# Learned estimates of DFT results for possibly hypothetical materials

compound  symmetry  system  theory  remark  formation energy E_f of the defect with charge +2 for a Fermi level at the top of the valence band [eV]
AlTa3O9  C2/c, no. 15  O self-interstitial, at the defect's most favorable μ limit  ML-r2SCAN with HSE06 band edges  further charges may be stable  0.23
titanium cobalt antimonide  F-43m, no. 216  C on the Sb site, at the defect's most favorable μ limit  ML-r2SCAN with HSE06 band edges  further charges may be stable  4.29